Estimated by a model fitted to DFT

According to estimated r²SCAN+rVV10, Fm3̄m LiCl(100) with a C2/m Sb₂AsS₂(201̄) overlayer has a separation work of 0.3 J m-2.
At the estimated r²SCAN+rVV10 level, P3̄m1 TiTe₂(0001) with a Pnma Cr₃C(001) overlayer shows a separation work of 1.98 J m-2.
At the estimated r²SCAN+rVV10 level, Fm3̄m BaSe(100) with a Fd3̄m Si(100) overlayer shows a separation work of 0.71 J m-2.
At the estimated r²SCAN+rVV10 level, P4/mbm Mo3B2(100) on P63/mmc NbSe2(0001) shows a separation work of 2.55 J m-2.